P63/mmc Ti2AlN(0001) on R-3 MnTiO3(01-12) by ML-r2SCAN+rVV10 (remark: this method failed a lab check) → work of interfacial separation 3.14 J m⁻²
F-43m InAs(110) on Pca21 ZrO2(110) by ML-r2SCAN+rVV10 (remark: this method failed a lab check) → work of interfacial separation 0.75 J m⁻²
Ba2PdF6 (100) (Cmce)/Mg3P2O8 (011) (P21/c) interface by ML-r2SCAN+rVV10 (remark: this method failed a lab check) → work of interfacial separation 0.98 J m⁻²
V3B4 (001) (Immm)/BaS (100) (Fm-3m) interface by ML-r2SCAN+rVV10 (remark: this method failed a lab check) → work of interfacial separation 1.21 J m⁻²
RbLaS2 (10-14) (R-3m)/Na3P (0001) (P63/mmc) interface, coincidence cell 2 by ML-r2SCAN+rVV10 (remark: this method failed a lab check) → work of interfacial separation 0.53 J m⁻²
Ti3InN (100) (Pm-3m)/ZrAl3 (001) (I4/mmm) interface by ML-r2SCAN+rVV10 (remark: this method failed a lab check) → work of interfacial separation 3.33 J m⁻²
Si3Ge (112) (P-4m2) [diamond structure (110)]/SrCaSi (100) (Pnma) interface by ML-r2SCAN+rVV10 (remark: this method failed a lab check) → work of interfacial separation 1.55 J m⁻²
CuAl (001) (C2/m)/BaAu2P4 (001) (Fddd) interface by ML-r2SCAN+rVV10 (remark: this method failed a lab check) → work of interfacial separation 2.11 J m⁻²